Estimates from a network trained on simulations for materials that may not exist (not first-principles results).

When rhombohedral Nb2TiTe5 in R-3c, #167 is calculated with ML-r2SCAN+rVV10, the Im ε_inter at ħω = 1.25 eV is 13.6.
We ran ML-r²SCAN on tetragonal MnCo5 in P4/mmm, #123 and found that its Im ε_inter at ħω = 1.25 eV is 23.7.
When orthorhombic NaAu2 in Imma, #74 is calculated with ML-r²SCAN, the Im ε_inter at ħω = 1.25 eV is 15.2.
When rhombohedral CaLa2Sc2Zn4Sn4 in R-3m, #166 is calculated with ML-r²SCAN, the Im ε_inter at ħω = 1.25 eV is 26.8.
We ran ML-r²SCAN on tetragonal ScHfRh2 in P4/mmm, #123 and found that its Im ε_inter at ħω = 1.25 eV is 14.1.
We ran ML-r²SCAN on orthorhombic YMn4Fe9Si7 in Imma, #74 and found that its Im ε_inter at ħω = 1.25 eV is 29.1.
When orthorhombic Mo2FeCo2 in Cmmm, #65 is calculated with ML-r²SCAN, the Im ε_inter at ħω = 1.25 eV is 42.5.
When tetragonal TiIr3 in I4/mmm, #139 is calculated with ML-r²SCAN, the Im ε_inter at ħω = 1.25 eV is 36.8.
When tetragonal CoPdAu in P4/nmm, #129 is calculated with ML-r²SCAN, the Im ε_inter at ħω = 1.25 eV is 33.5.
When tetragonal TiIr8 in I4/mmm, #139 is calculated with ML-r²SCAN, the Im ε_inter at ħω = 1.25 eV is 57.3.
When monoclinic Hf4Ir9Rh3N in Pm, #6 is calculated with ML-r²SCAN, the Im ε_inter at ħω = 1.25 eV is 33.3.
When tetragonal Ni5Sb18IrRu3Pt3 in I-4m2, #119 is calculated with ML-r²SCAN, the Im ε_inter at ħω = 1.25 eV is 25.3.
We ran ML-r²SCAN on orthorhombic LaRu2Al3 in Cmcm, #63 and found that its Im ε_inter at ħω = 1.25 eV is 28.1.
When Sr2Ag7Ru12 in P-6 is calculated with ML-r²SCAN, the Im ε_inter at ħω = 1.25 eV is 46.2.
We ran ML-r²SCAN on Ca3Zn4Al2 in C2/m and found that its Im ε_inter at ħω = 1.25 eV is 30.6.
We ran ML-r²SCAN on monoclinic HoRhSi in P2_1/c, #14 and found that its Im ε_inter at ħω = 1.25 eV is 25.5.
We ran ML-r²SCAN on rhombohedral LiEuSe2 in R-3m, #166 and found that its Im ε_inter at ħω = 1.25 eV is 3.05.
We ran ML-r²SCAN on monoclinic La3Ag4Ga2 in C2/m, #12 and found that its Im ε_inter at ħω = 1.25 eV is 28.7.
We ran ML-r²SCAN on Zr3ScRh8 in R3m and found that its Im ε_inter at ħω = 1.25 eV is 53.2.
We ran ML-r²SCAN on monoclinic V3Mn4Ga in C2, #5 and found that its Im ε_inter at ħω = 1.25 eV is 25.2.
We ran ML-r²SCAN on rhombohedral Pu3Ba4 in R-3, #148 and found that its Im ε_inter at ħω = 1.25 eV is 28.1.
When cubic Th21Fe8C12Bi7 in Fm-3m, #225 is calculated with ML-r²SCAN, the Im ε_inter at ħω = 1.25 eV is 20.9.
We ran ML-r²SCAN on Zr2Mn8Nb2GaCo4C in R3m and found that its Im ε_inter at ħω = 1.25 eV is 38.3.
We ran ML-r²SCAN on LuIr3Sn2 in Imma and found that its Im ε_inter at ħω = 1.25 eV is 25.3.
We ran ML-r²SCAN on orthorhombic Sc4La3Ga in Cmmm, #65 and found that its Im ε_inter at ħω = 1.25 eV is 35.6.
We ran ML-r²SCAN on orthorhombic Sc5HfCu6 in Cmmm, #65 and found that its Im ε_inter at ħω = 1.25 eV is 10.9.
When cubic TmZn in Pm-3m, #221 is calculated with ML-r²SCAN, the Im ε_inter at ħω = 1.25 eV is 15.5.
When monoclinic Gd2Y6Si12Ni9Bi3 in C2/m, #12 is calculated with ML-r²SCAN, the Im ε_inter at ħω = 1.25 eV is 22.1.
We ran ML-r²SCAN on monoclinic SrNiAl2Si in C2, #5 and found that its Im ε_inter at ħω = 1.25 eV is 15.8.
We ran ML-r²SCAN on tetragonal Ca4Cr2Fe2Co4PdAu3 in P4mm, #99 and found that its Im ε_inter at ħω = 1.25 eV is 29.9.
We ran ML-r²SCAN on MgTi3Al4 in Immm and found that its Im ε_inter at ħω = 1.25 eV is 30.9.
We ran ML-r²SCAN on orthorhombic Sc6Si5 in Ibam, #72 and found that its Im ε_inter at ħω = 1.25 eV is 23.7.